Machine-learning estimates, not calculations

Within surrogate r²SCAN+rVV10, a film of AuSn(10-10) on Al(100) is found to have a separation work of 1.35 J/m². a film of BiOI(001) on hexagonal ZnS(10-10) [4H polytype] was studied in surrogate r²SCAN+rVV10, where its separation work equals 0.23 J/m². a film of Ti2GaC(0001) on V3Ge(100) was studied in surrogate r²SCAN+rVV10, where its separation work equals 4.22 J/m². Within surrogate r²SCAN+rVV10, a film of Ti3O(0001) on Ni3C(01-12) is found to have a separation work of 5.29 J/m². Within surrogate r²SCAN+rVV10, a film of Ag2F(10-10) on ThRh3(100) is found to have a separation work of 2.54 J/m². a film of Pd2Si(10-10) on Nb5Se4(100) was studied in surrogate r²SCAN+rVV10, where its separation work equals 1.07 J/m². Within surrogate r²SCAN+rVV10, Sr(111)/fluorite-type CeO2(111) (remark: this method failed a lab check: a work of adhesion's change between two substrates) is found to have an ideal work of separation (W_sep) of 1.94 J/m². a film of SrZn2P2(10-11) on LaCuOS(001) was studied in surrogate r²SCAN+rVV10, where its separation work equals 1.57 J/m². Co(0001)/O-terminated delafossite-type PdCoO2(0001) was studied in surrogate r²SCAN+rVV10 (remark: this method has passed no lab check, and failed one on pairs that react), where its ideal work of separation (W_sep) equals 3.41 J/m². Within surrogate r²SCAN+rVV10, TiN(001)/monoclinic tungsten trioxide-type WO3(010) (remark: this method failed a lab check: a work of adhesion's change between two substrates) is found to have an ideal work of separation (W_sep) of 1.24 J/m². a film of K(100) on HfTe3(001) was studied in surrogate r²SCAN+rVV10, where its separation work equals 1.03 J/m². Within surrogate r²SCAN+rVV10, a film of CuInSe2(101) on MnTe(0001) is found to have a separation work of 0.54 J/m². Fm-3m CaF2(111) on Fm-3m K2Te(111) was studied in surrogate r²SCAN+rVV10, where its separation work equals 0.21 J/m². Fm-3m Rh2P(100) on Fm-3m TiC(100) was studied in surrogate r²SCAN+rVV10, where its separation work equals 3.64 J/m². Within surrogate r²SCAN+rVV10, P-3m1 AgScSe2(10-10) on Fm-3m Tl2PtCl6(111) is found to have a separation work of 0.33 J/m². a film of hexagonal C(0001) on Zr(10-11) was studied in surrogate r²SCAN+rVV10, where its separation work equals 1.79 J/m².